Learned estimates of DFT results.

[ML-DFT-r2SCAN] Hf₄Ta₁₂Si₃BN₃ (C2/m): predicted band gap = 0.00 eV
[ML-DFT-r2SCAN] Mn (P4₁32), dilute Ge impurity: impurity solution energy relative to its pure element = -0.59 eV
[ML-HSE06+SOC] In0.375Al0.625As/MgS0.5625Te0.4375 on InP(001) (remark: this method failed a lab check): CBM of MgS₀.₅₆₂₅Te₀.₄₃₇₅ relative to In₀.₃₇₅Al₀.₆₂₅As = 0.48 eV
[ML-DFT-r2SCAN] ScTa₈TiGa₂ (Cccm), (110) face: γ_surf = 2.19 J m-2